Neural-network predictions for known or invented materials (not calculations).

CrFrTe2(11-20) surface (space group No. 160) by ML-r2SCAN+rVV10 -> ionization energy 3.57 eV
thallous oxide (space group No. 164) by ML-DFT (PBEsol) -> estimated band gap 0.28 eV
AlCu6Mg5(103) surface (space group No. 71) by ML-RPBE -> adsorption energy of C by RPBE 3.10 eV
BiAl2Sb (space group No. 122), Eu_Bi defect by ML-r2SCAN+rVV10 with HSE06 band edges (remark: further charges may be stable) -> transition level above valence band (0/-1) 0.27 eV
Be3Cd2Ge4As10 (space group Cmcm) by ML-r2SCAN meta-GGA -> mean lattice thermal conductivity with one isotope of each element at 300 K by the Boltzmann equation in r2SCAN 6.6 W/(m K)
a-HfO2–La2O3–ZrO2 (74 mol% HfO2, 10.5 mol% La2O3, 15.5 mol% ZrO2) by ML-r2SCAN meta-GGA (remark: a learned potential made the glass) -> static dielectric constant 21.0
AlNaRb2Sb2 (space group No. 1) by ML-r2SCAN meta-GGA -> static dielectric constant 10.8
orthorhombic AGS, V_Ag defect by ML-r2SCAN with HSE06 band edges (remark: further charges may be stable) -> transition level above valence band (0/-1) 0.16 eV